Surrogate-model predictions

At the ML-predicted HSE06 level, tungsten at an indium site paired with a Na_i interstitial in cubic In2O3 (remark: shallow levels aren't counted) shows a transition level above valence band (+3/+2) of 2.56 eV. According to ML-estimated HSE06, Cr on the C sublattice directly beside Bi on the C sublattice in diamond (remark: shallow levels aren't counted) has a transition level above valence band (+1/0) of 2.87 eV. According to ML-HSE06, a sodium atom occupying a tungsten site paired with tellurium at a selenium site in 2H-WSe2 (P63/mmc) (remark: shallow levels aren't counted) has a ε(0/-1) above the valence band maximum of 0.34 eV. According to surrogate HSE06, the F interstitial in the first coordination shell of C substituting for Al in α-Al2O3 (R-3c) (remark: shallow levels aren't counted) has a transition level above valence band (+2/+1) of 0.77 eV. According to ML-estimated HSE06, the N_O-Si_In complex in crystalline InGaZnO4, with Ga and Zn ordered in rows (remark: shallow levels aren't counted) has a +4/+3 charge-state transition energy above the VBM of 0.52 eV. At the ML-predicted HSE06 level, substitutional barium on the silicon sublattice paired with a vacancy on the silicon site in 3C-SiC (remark: shallow levels aren't counted) shows a ε(-1/-2) above the valence band maximum of 1.7 eV. According to estimated HSE06, substitutional Y on the Si site adjacent to the O vacancy in α-quartz SiO2 (remark: shallow levels aren't counted) has an energy of the +2/+1 transition above the valence band top of 0.04 eV. At the ML-HSE06 level, As on Ge's site next to K on Ge's site in diamond-cubic Ge (Fd-3m) (remark: shallow levels aren't counted) shows a (0/-1) level measured from the valence band maximum of 0.45 eV. According to estimated HSE06, Hf on Zn's site next to Mo on Zn's site in sphalerite (ZnS) (remark: shallow levels aren't counted) has a position of the +2/+1 level above the VBM of 2.22 eV. According to ML-HSE06, a complex of copper at a beryllium site and a nickel interstitial in wurtzite BeO (P63mc) (remark: shallow levels aren't counted) has a transition level above valence band (+2/+1) of 1.99 eV. According to surrogate HSE06, Ca on Mg's site next to interstitial Be in B1 MgO (remark: shallow levels aren't counted) has a transition level above valence band (+2/0) of 5.27 eV. According to ML-estimated HSE06, a complex of Be substituting for Ga and P at an O site in β-Ga2O3 (C2/m) (remark: shallow levels aren't counted) has a transition level above valence band (0/-1) of 3.07 eV. At the surrogate HSE06 level, Y on Ti's site next to interstitial Li in rutile TiO2 (remark: shallow levels aren't counted) shows a +2/+1 ionization level above the VBM of 0.36 eV. According to ML-HSE06, the Co_i-N_i complex in c-Si (remark: shallow levels aren't counted) has a ε(+1/0) above the valence band maximum of 0.19 eV. According to ML-estimated HSE06, Sn replacing a La atom beside C on the O site in hexagonal La2O3 (P-3m1) (remark: shallow levels aren't counted) has a -3/-5 thermodynamic level (from VBM) of 5.24 eV. According to ML-HSE06, Y on Si's site next to interstitial C in hafnon, HfSiO4 (remark: shallow levels aren't counted) has a E(0/-1) − E_VBM of 3.9 eV. At the ML-estimated HSE06 level, the 1NN complex of a single Ga vacancy with the V_Ga defect in wurtzite GaN (P63mc) (remark: shallow levels aren't counted) shows a +2/+1 charge-state transition energy above the VBM of 0.35 eV. At the surrogate HSE06 level, the Ag_Si-P_Si pair in Si2N2O (Cmc21) (remark: shallow levels aren't counted) shows a transition level above valence band (+1/0) of 0.65 eV. At the ML-predicted HSE06 level, the Al_Mo-P_S complex in bulk 2H-MoS2 (remark: shallow levels aren't counted) shows a transition level for 0/-1 relative to the VBM of 0.21 eV. At the estimated HSE06 level, the C_N-Cu_i pair in bulk hexagonal BN (remark: shallow levels aren't counted) shows a ε(0/-2) referenced to the valence band edge of 5.46 eV. At the ML-HSE06 level, the Fe-on-Al substitution adjacent to a single Cu interstitial in rhombohedral LaAlO3 (remark: shallow levels aren't counted) shows a ε(0/-2) − E_V of 5.1 eV. At the surrogate HSE06 level, a nearest-neighbor pair of interstitial N and a K interstitial in wurtzite ZnO (remark: shallow levels aren't counted) shows a transition level above valence band (+2/+1) of 0.57 eV. At the surrogate HSE06 level, a complex of a V_Si vacancy and a Na atom at an interstitial site in β-Si3N4 (remark: shallow levels aren't counted) shows a location of ε(-2/-3) above the valence band edge of 2.48 eV. At the estimated HSE06 level, a nearest-neighbor pair of Zn in place of one W atom and Re replacing a W atom in tungstenite (WS2) (P63/mmc) (remark: shallow levels aren't counted) shows a E(0/-1) − E_VBM of 0.24 eV.